Machine-learning estimates, not calculations

| formula | functional | remark | separation work [J/m2] |
|---|---|---|---|
| CaP(10-10) [P-62m]/NiF2(100) [P42/mnm] | surrogate r2SCAN+rVV10 | - | 1.53 |
| Hf2Si(001) [I4/mcm]/RbIO3(11-20) [R3m] | surrogate r2SCAN+rVV10 | this method failed a lab check: work of separation | 6.12 |